Surrogate-model predictions

formula  method  remark  separation work [J m-2]
MgGeN₂(100)/GaF₃(011̄2)  estimated r2SCAN+rVV10  -  1.57
R3m GeTe(11-20) on R-3m B6As(10-11)  estimated r2SCAN+rVV10  -  2
Be(0001)/Fe₃Si(100)  estimated r2SCAN+rVV10  -  4.01
AcH₂(111)/ZrRh₃(111)  estimated r2SCAN+rVV10  -  2.59
HoHg(110)/MgH₂(110)  estimated r2SCAN+rVV10  this method failed a lab check: work of separation  1.32
P42/mnm TaO2(100) on Pnma LaAsTe(001)  estimated r2SCAN+rVV10  this method failed a lab check: work of separation  1.05
CoSi(100)/fcc Co(111)  estimated r2SCAN+rVV10  -  4.05
ThIr₅(112̄1)/ZnTiO₃(0001)  estimated r2SCAN+rVV10  this method failed a lab check: work of separation  2.2